# Learned estimates of DFT results for materials that may not exist

Calculations on CaMgFe2Ge4O12 (P-1) with ML-r²SCAN+U and HSE06 yield an optical permittivity ε_opt of 3.32.
Calculations on Sc6SO12 (#148) with ML-HSE yield an optical permittivity ε_opt of 4.02.
With ML-r²SCAN, we obtain for LiPSe2 (#14) a r2SCAN high-frequency relative permittivity of 6.92.
Calculations on InCd2LiS4 (#8) with ML-r²SCAN and r²SCAN+rVV10 yield an optical permittivity ε_opt of 5.08.
With ML-HSE, we obtain for Ca2BaO3 (#63) an optical permittivity ε_opt of 3.46.
With ML-r²SCAN, we obtain for BaTaO3F (#190) an optical permittivity ε_opt of 3.60.
With ML-r²SCAN and r²SCAN+rVV10, we obtain for Sr4OI6 (#186) an optical permittivity ε_opt of 3.91.
With ML-HSE, we obtain for Ga3LuBaGe2O11 (#193) an optical permittivity ε_opt of 3.18.
With ML-r²SCAN, we obtain for Mg8ZnSe9 (P3m1) a r2SCAN high-frequency relative permittivity of 4.45.
With ML-r²SCAN+U and HSE06, we obtain for NiFe2As2O10H2 (#14) an optical permittivity ε_opt of 3.68.
With ML-r²SCAN, we obtain for SnHf4Sr23O32 (#36) an optical permittivity ε_opt of 3.60.
Calculations on GaGeSiP (#9) with ML-r²SCAN yield a r2SCAN high-frequency relative permittivity of 12.1.
With ML-r²SCAN+U and HSE06, we obtain for BiNi2AlO6 (Pnma) an optical permittivity ε_opt of 5.17.
With ML-r²SCAN, we obtain for Pd2HgAg4S7 (#9) a r2SCAN high-frequency relative permittivity of 14.0.
Calculations on thallium hexafluorogermanate (#186) with ML-HSE yield an optical permittivity ε_opt of 2.67.
Calculations on Cd6In2Si3W2O21 (#44) with ML-r²SCAN yield a r2SCAN high-frequency relative permittivity of 4.08.